Estimated by a model fitted to DFT

estimated r2SCAN+rVV10 gives cubic YPt3 (110) on top of hexagonal Be (0001) an interface separation energy of 4.44 J m-2.
estimated r2SCAN+rVV10 gives cubic CdF2 (111) on top of rhombohedral NiCl2 (0001) an interface separation energy of 0.26 J m-2.
estimated r2SCAN+rVV10 gives Fm-3m Pt(100) on P42/mnm RuIn3(001) (remark: this method failed a lab check: work of separation) an interface separation energy of 3.3 J m-2.
estimated r2SCAN+rVV10 predicts that CaF2-type NiSi2 (111) on top of cubic Rb2Se (110) (remark: this method failed a lab check: work of separation) has an interface separation energy of 0.67 J m-2.
estimated r2SCAN+rVV10 gives tetragonal Mo2N (100) on top of tetragonal Sn (110) an interface separation energy of 2.07 J m-2.
estimated r2SCAN+rVV10 predicts that Pnma La2TiO5(100) on Cmm2 V2MoO8(010) has an interface separation energy of 2.16 J m-2.
estimated r2SCAN+rVV10 gives TiSi2 (010) (Fddd) on top of cubic HoTe (100) an interface separation energy of 1.5 J m-2.
estimated r2SCAN+rVV10 gives D03 Fe3Si (110) on top of orthorhombic FeB (210) an interface separation energy of 4.24 J m-2.